ML-r2SCAN+rVV10 gives Cu2CrSe4 (I-42m) a formation energy from the elements of -0.3 eV per atom.
ML-r2SCAN+rVV10 gives Sb2Te2Se (R3m) a CBM effective mass of 0.18 mₑ.
ML-r2SCAN predicts that Sc2PdB3P3Bi (P3) has a shear modulus G of 48 GPa.
ML-r2SCAN+rVV10 with HSE06 band edges predicts that a film of SrTl (100) [Pm-3m] on LaAlO3 (110) [Pm-3m] (remark: this method failed a lab check) has an electron barrier height of 0.5 eV.
ML-r2SCAN+rVV10 predicts that Sr23.2B21.4O55.4 glass (remark: a learned potential made the glass) has a mass density of 3.7 g/cm^3.
ML-HSE06 predicts that CuCa(SeO3)2 (P2_1/c) has an estimated bandgap energy of 3.8 eV.
ML-r2SCAN predicts that V4MnMg3 (P-3) has an estimated bandgap energy of 0.0 eV.
ML-r2SCAN gives an isolated Mo impurity in fcc Sn an E_sol relative to the pure solute element of 2.3 eV.
ML-r2SCAN+rVV10 predicts that Li3PuSe3 (R-3) (temperature: 300 K) has an isotopically pure lattice thermal conductivity of 3.1 W m⁻¹ K⁻¹.
ML-r2SCAN gives MoNi on amorphous SiO2 (remark: a learned potential made the glass; this method failed a lab check) a Φm,eff of 4.3 eV.
an ML model of a dielectric-dependent hybrid with spin–orbit coupling predicts that the junction between KxNa1−xNbO3 (x = 0.5) and SrTixGe1−xO3 (x = 0.25) grown on PbZr0.25Ti0.75O3(001) (remark: this method failed a lab check) has a conduction band offset (SrTi0.25Ge0.75O3 relative to K0.5Na0.5NbO3) of 1.0 eV.
ML-r2SCAN gives K2Mg(SeO3)2 (R-3m) an ion-clamped dielectric constant of 2.9.
ML-r2SCAN+U+rVV10 gives ZnMn2O4 (Cm) a shear modulus G of 54 GPa.
ML-r2SCAN+U+rVV10 and HSE06 gives Mn10H6CuN4IrS4 (P4_2/mmc) an ion-clamped dielectric constant of 6.6.
ML-r2SCAN+rVV10 with HSE06 band edges gives a film of MnIr (110) [P4/mmm] on HfO2 (111) [Fm-3m] (remark: this method failed a lab check) an electron barrier height of 2.2 eV.
an ML model of the study of a defect (r2SCAN, against HSE06's band edges, with one trapped carrier's self-interaction removed) gives Li in an interstitial position in GaTaO4 (P2/c) (remark: further charges may be stable) a defect formation energy at mid-gap under the most favorable growth conditions of 0.0 eV.
ML-r2SCAN predicts that Rb2Rh12Sb7 (P-1) has a compression modulus of 100 GPa.
ML-r2SCAN with HSE06 band edges gives Tm on the Bi site in Tm3ZnBi8Br3O16 (P2_1/c) (growth conditions most conducive to defect formation) (remark: further charges may be stable) a formation energy ΔEf with the Fermi level at the center of the bandgap of 0.7 eV.
ML-r2SCAN predicts that Ba3La6Pd2PtO15 (P4/mbm) has a hole effective mass mp* of 5 mₑ.
ML-r2SCAN gives the (010) HfIr2 surface (Cmmm) a workfunction of 4.6 eV.
ML-r2SCAN gives Mg at the Ga position in In3GaSb4 (P6_3mc) (remark: further charges may be stable) an E(-/0) - E_VBM of 0.0 eV.
an ML model of a dielectric-dependent hybrid with spin–orbit coupling gives the junction between La0.5Bi0.5Ga0.5In0.5O3 and AgTaxNb1−xO3 (x = 0.25) grown on SrGeO3(001) (remark: this method failed a lab check) a valence band offset (La0.5Bi0.5Ga0.5In0.5O3 relative to AgTa0.25Nb0.75O3) of 0.0 eV.
ML-r2SCAN with HSE06's shift gives amorphous B47Si33Hf20 oxide (remark: a learned potential made the glass; this method failed a lab check) an estimated band gap energy by the Tauc method of 6.4 eV.
ML-r2SCAN predicts that Cu2InF8 (I422) has an estimated bandgap energy of 0.0 eV.